Machine-learning estimates, not calculations

compound; case; method; pair binding energy (Fe_Al(0) + O_i(-2) → Fe_Al–O_i(-2)) [eV]
α-Al2O3; oxygen interstitial beside iron replacing an aluminum atom; ML-predicted HSE06; 0.96